Machine-learning estimates, not calculations

With surrogate HSE06 hybrid DFT, we obtain for a H_i-Li_i pair in monoclinic gallia (remark: shallow levels aren't counted) a charge-state transition level (2+/0) referenced to the VBM of 4.06 eV.
With surrogate HSE06 hybrid DFT, we obtain for F on C's site next to Mg on Si's site in 4H-SiC (P63mc) (remark: shallow levels aren't counted) an acceptor ionization energy (0/-) of 1.88 eV.